compound & space group & theory & remark & highest Γ-point phonon frequency [cm-1] \\
\hline
Li3LaAs2 & R-3m & ML-r²SCAN & without LO-TO splitting & 394 \\
Ca$_2$Sc$_2$B$_4$O$_{11}$ & P$\bar{1}$, triclinic & ML-r²SCAN & without LO-TO splitting & 1393 \\
Zr$_9$Ge$_3$Se$_{16}$S$_8$ & I$\bar{4}$2m, tetragonal & ML-PBE0 & without LO-TO splitting & 390 \\
Mg$_8$Lu$_4$Se$_5$S$_9$ & P$\bar{1}$, triclinic & ML-r²SCAN & without LO-TO splitting & 351 \\
AlKGe$_2$O$_6$ & R3, rhombohedral & ML-r2SCAN+U & without LO-TO splitting & 817 \\
C2H3RbS3 & P2/c & ML-r2SCAN+rVV10 & without LO-TO splitting & 3080 \\
Fe3Si4Ge3Se3O9 & Pca21 & ML-r2SCAN+rVV10 & without LO-TO splitting & 1073 \\
InLa$_2$N & P6$_3$/mmc, hexagonal & ML-r2SCAN+U & without LO-TO splitting & 366 \\
PtMnGeO$_6$ & P6$_3$mc, hexagonal & ML-r2SCAN+U & without LO-TO splitting & 756 \\
NbCrSr$_2$O$_6$ & P6$_3$/mmc, hexagonal & ML-r2SCAN+U & without LO-TO splitting & 869 \\
Li2Zn3Si4Ge & P21 & ML-r2SCANh & without LO-TO splitting & 440 \\
Mg$_2$GeO$_4$ & Pnma, orthorhombic & ML-HSE06 & without LO-TO splitting & 826 \\
ZrPbBaO$_4$ & P2$_1$2$_1$2$_1$, orthorhombic & ML-r²SCAN & without LO-TO splitting & 715 \\
Cr$_2$MnSe$_4$ & C2/m, monoclinic & ML-r²SCAN & without LO-TO splitting & 281 \\
NaCsF$_2$ & P4/nmm, tetragonal & ML-r2SCAN+rVV10 & without LO-TO splitting & 334 \\
MoLa$_2$O$_6$ & I4$_1$/acd, tetragonal & ML-r²SCAN & without LO-TO splitting & 918 \\
Fe$_6$Al$_2$Sc$_4$O$_{21}$ & P2/m, monoclinic & ML-r2SCAN+U & without LO-TO splitting & 782 \\
CrNaF$_4$ & P2$_1$/c, monoclinic & ML-r2SCAN+U & without LO-TO splitting & 635 \\
Ca3P4 & Fdd2 & ML-r²SCAN & without LO-TO splitting & 411 \\
SnRb$_2$F$_6$ & P$\bar{3}$m1, trigonal & ML-r²SCAN & without LO-TO splitting & 567 \\
Co8SiPo3Te20 & C2/c & ML-r2SCANh & without LO-TO splitting & 309 \\
Sr$_5$P$_4$ & Cmce, orthorhombic & ML-r2SCAN+rVV10 & without LO-TO splitting & 374 \\
CuHgBe5AlTe8 & P-42m & ML-r²SCAN & without LO-TO splitting & 498 \\
Ga$_3$V & C2, monoclinic & ML-r²SCAN & without LO-TO splitting & 285 \\